compound  space group  system  functional  enthalpy of solution from the pure element [eV]
yttrium (Y)  Im-3m  single cobalt impurity atom  ML-DFT-r2SCAN  0.77
tantalum (Ta)  Im-3m  single silicon impurity atom  ML-DFT-r2SCAN  -0.68
Zn  Im-3m  dilute Zr solute  ML-DFT-r2SCAN  -0.49
β-tungsten  -  single ruthenium impurity atom  ML-DFT-r2SCAN  0.11
gallium (Ga)  Fm-3m  single lanthanum impurity atom  ML-DFT-r2SCAN  -0.77
tin (Sn)  I41/amd  single arsenic impurity atom  ML-DFT-r2SCAN  0.23
magnesium (Mg)  P63/mmc  single rhodium impurity atom  ML-DFT-r2SCAN  -0.95
scandium (Sc)  Im-3m  single aluminum impurity atom  ML-DFT-r2SCAN  -0.95